# Estimates from a network trained on simulations (not first-principles results)

Task: estimate the ML-r2SCAN+rVV10 result for ordered In0.5Ga0.5Te0.5Se0.5 (R3m, rhombohedral).
Answer: hole effective mass 0.278 m_0

Task: estimate the ML-r2SCAN+U+rVV10 result for In4Ti3Br12 (Cm, monoclinic).
Answer: hole effective mass 5.7 m_0

Task: estimate the ML-r2SCAN+rVV10 result for Zn2OTe (P1, triclinic).
Answer: hole effective mass 0.61 m_0

Task: estimate the ML-r2SCAN+rVV10 result for Fr2KCl3 (P-3m1, trigonal).
Answer: hole effective mass 4.5 m_0

Task: estimate the ML-r2SCAN+rVV10 result for NaZn2AlS4 (P3, trigonal).
Answer: hole effective mass 1.58 m_0

Task: estimate the ML-r2SCAN+rVV10 result for NbTe2H6SeF5 (Cmc2_1, orthorhombic).
Answer: hole effective mass 1.44 m_0

Task: estimate the ML-r²SCAN result for TbS2 (P21/c).
Answer: hole effective mass 0.43 m_0

Q: What does ML-r2SCAN+rVV10 give for C14H28Yb2O20 (P-1, triclinic)?
A: The hole effective mass is 16.6 m_0.

Q: What does ML-r2SCAN+U give for RaCo4Sb2O12 (C2/m)?
A: The hole effective mass is 6.6 m_0.

Task: estimate the ML-r2SCAN+U result for CsTlCu2O2 (P-4).
Answer: hole effective mass 2.08 m_0

Task: estimate the ML-r2SCAN+U+rVV10 result for W2TeF8 (P1).
Answer: hole effective mass 8.1 m_0

Task: estimate the ML-r²SCAN result for As2Se2S (P2_1/c, monoclinic).
Answer: hole effective mass 1.00 m_0